Estimates for ideal, clean interfaces

We ran ML-predicted r2SCAN+rVV10 on Fm-3m Ca(110) on P-6m2 TaN(10-11) and found that its work of separation is 2 J/m2.

We ran ML-predicted r2SCAN+rVV10 on GaO2H(100) [Pnma] on Ba3Nb2O8(01-12) [R-3m] and found that its work of separation is 0.7 J/m2.